At the ML-DFT (r2SCAN) level, YNiSi (space group No. 62) (remark: without LO-TO splitting) shows a maximum zone-center phonon frequency (no LO-TO splitting) of 332 1/cm.
According to ML-DFT (r2SCAN), non-crystalline Si23.4Y9Ta2.1O65.5 (remark: a learned potential made the glass) has an E_form of -3.13 eV per atom.
At the ML-r2SCAN with HSE06 band edges level, silicon (111) covered by Y3Au2, with segregated Ir (remark: this method failed a lab check) shows an n-type SBH of 0.34 eV.
According to ML-r2SCAN+rVV10, amorphous Hf42Al40Si10Ti8 oxide (remark: a learned potential made the glass) has an E_form of -3.42 eV per atom.